Surrogate-model predictions

Calculations on interstitial Co next to interstitial vanadium (V, which isn't a vacancy) in diamond cubic Si in Fd-3m with ML-predicted HSE06 (remark: shallow levels aren't counted) yield a donor ionization energy (1+/0) of 0.39 eV.
With estimated HSE06, we obtain for the nearest-neighbour pair of Si on the Zn sublattice and an interstitial N atom in wurtzite ZnO in P63mc a binding energy (positive if they attract) (Si_Zn(+2) + N_i(-1) → Si_Zn–N_i(+1)) of 1.78 eV.